Estimates, from a fitted model

Columns: ML-estimated Debye temperature [K]; ML-estimated volume per atom [Å³]; ML-estimated melting point [kelvin]; ML-estimated formation energy [eV per atom]; ML-estimated modulus of rigidity [GPa]
AsAuTe (Pca21) 179 25 822 -0.06 23.1
Nd2.7Pr0.3RuO7 407 13.7 2017 -2.98 69
Ag0.1Sn0.9 157 26 493 -0.04 12.6
TbIn0.8Sn0.2Rh 231 21 1567 -0.77 37.3
YGa5Rh (P4/mmm) 361 17.8 1362 -0.61 57
MnPr 193 24 1144 -0.04 18.6
Ti3AlN2 707 11.8 2353 -1.44 122
Ca21Mg4Sb18 (C2/c) 252 30 1572 -1.07 24.7
TiNbZrN3 665 10.8 2874 -1.65 165
Ni4Sb5.5Sn6.5 254 22 958 -0.23 41.8
molybdenum monocarbide 756 10.3 2913 -0.19 238
Ca2Se7O16 289 14.9 786 -1.36 19.8
CNi2S2Sm 362 14.7 1423 -0.86 57
Ag7InS5 171 20 1139 -0.25 14.5
CsNbO5V 337 16.3 1542 -2.68 34.7
CGeRu2 384 12.1 1690 -0.13 88
NiS1.63Se0.37 384 15.9 1142 -0.42 52
Sr0.7Ca0.3PPd3 232 17.5 1462 -0.85 42.5
GePdSm 268 20 1674 -1.00 47.2
Mn3OY 384 14.4 1676 -1.13 67
PrRhSi3 (I4mm) 385 17.5 1707 -0.82 62
NdSiTa (P4/nmm) 255 21 2029 -0.62 47.2
Dy3Fe5Se12 218 22 1347 -1.01 22.7
O11P2W3 398 12.5 1460 -2.22 60